Within ML-r²SCAN, Ge1 In2 Ni3 (P3̄m1) is found to have an absorption of a small sphere in water (700 to 1350 nm) of 6.88 μm²/μm³. Ca1 Cr2 Lu1 O8 (I4̄m2) was studied in ML-r²SCAN+U, where its absorption of a small sphere in water (700 to 1350 nm) equals 1.20 μm²/μm³. Within ML-r²SCAN+rVV10, N2 Ru1 Sr2 (I4/mmm) is found to have an absorption of a small sphere in water (700 to 1350 nm) of 5.83 μm²/μm³. Ac8ZrInGa6Cu6 (F-43m) was studied in ML-r²SCAN, where its absorption of a small sphere in water (700 to 1350 nm) equals 4.32 μm²/μm³. Within ML-r²SCAN+rVV10, Sb2 Te4 Y1 (C2/m) is found to have an absorption of a small sphere in water (700 to 1350 nm) of 2.86 μm²/μm³. Within ML-r²SCAN, Au4 Ca1 Ga2 Sc1 (R3̄m) is found to have an absorption of a small sphere in water (700 to 1350 nm) of 3.20 μm²/μm³. Within ML-r²SCAN, B6 Mo1 Ta2 (P6/mmm) is found to have an absorption of a small sphere in water (700 to 1350 nm) of 2.50 μm²/μm³. In4 Ni5 Sc1 (P4/mmm) was studied in ML-r²SCAN, where its absorption of a small sphere in water (700 to 1350 nm) equals 8.8 μm²/μm³. Ba4 In1 Pd1 (C2/c) was studied in ML-r²SCAN, where its absorption of a small sphere in water (700 to 1350 nm) equals 7.85 μm²/μm³. Within ML-r²SCAN, As1 Ca1 F1 Ta1 (P4/nmm) is found to have an absorption of a small sphere in water (700 to 1350 nm) of 5.02 μm²/μm³. Co1 Hf1 Ni1 Zr1 (F4̄3m) was studied in ML-r²SCAN, where its absorption of a small sphere in water (700 to 1350 nm) equals 6.86 μm²/μm³. Ir1 Pt5 Re3 Sr1 Y4 (Pm) was studied in ML-r²SCAN, where its absorption of a small sphere in water (700 to 1350 nm) equals 4.52 μm²/μm³. Within ML-r²SCAN, B1 Ca9 La6 P1 Pt7 (P2₁/m) is found to have an absorption of a small sphere in water (700 to 1350 nm) of 7.39 μm²/μm³. Ta8 V1 (I4/mmm) was studied in ML-r²SCAN, where its absorption of a small sphere in water (700 to 1350 nm) equals 4.36 μm²/μm³. Within ML-r²SCAN, Mg6 Ni2 Pt1 (Immm) is found to have an absorption of a small sphere in water (700 to 1350 nm) of 4.49 μm²/μm³. Within ML-r²SCAN, Al1 Co1 Mn1 Zn1 (F4̄3m) is found to have an absorption of a small sphere in water (700 to 1350 nm) of 7.27 μm²/μm³. Within ML-r²SCAN, Au2 Ge1 In10 Sn2 Zn1 (P3̄m1) is found to have an absorption of a small sphere in water (700 to 1350 nm) of 1.98 μm²/μm³. Bi2 Cu1 Sr1 (Cmcm) was studied in ML-r²SCAN+rVV10, where its absorption of a small sphere in water (700 to 1350 nm) equals 6.40 μm²/μm³. Within ML-r²SCAN, Ba1 La4 S5 (P4/mmm) is found to have an absorption of a small sphere in water (700 to 1350 nm) of 22.2 μm²/μm³. Ni1 Pd1 Si3 Tl1 Zr2 (C2/m) was studied in ML-r²SCAN, where its absorption of a small sphere in water (700 to 1350 nm) equals 4.79 μm²/μm³. Co7 Sr3 Zn2 (R3̄m) was studied in ML-r²SCAN, where its absorption of a small sphere in water (700 to 1350 nm) equals 5.18 μm²/μm³. Ca2 P1 Sb2 Sc2 (I4/mmm) was studied in ML-r²SCAN+rVV10, where its absorption of a small sphere in water (700 to 1350 nm) equals 5.36 μm²/μm³. HfGeNi (Cmcm) was studied in ML-r²SCAN, where its absorption of a small sphere in water (700 to 1350 nm) equals 4.40 μm²/μm³. Within ML-r²SCAN, Bi5 Ga12 Ir8 La6 Pd15 Pt4 (P2/m) is found to have an absorption of a small sphere in water (700 to 1350 nm) of 5.14 μm²/μm³.